Estimated by a model fitted to DFT

monoclinic HfO2 (P21/c, #14), Mn_Hf-Nb_Hf / ML-estimated HSE06 / E_bind ((Mn_Hf–Nb_Hf)¹⁺ formed from Mn_Hf⁰ + Nb_Hf¹⁺, positive = bound) 0.1 eV
3C-SiC, Mg_C-Sc_Si / surrogate HSE06 / E_bind (E_F at the CBM, positive = bound) -0.35 eV